Machine-learning estimates, not calculations

Compound; Method; Work of separation W_sep [J m⁻²]
TbHg(110) (Pm3̄m) grown on TiO(001) (C2/m); ML-predicted r2SCAN+rVV10; 2.5
V₂C(110) (Pbcn) grown on NiAl(110) (Pm3̄m); ML-predicted r2SCAN+rVV10; 4.1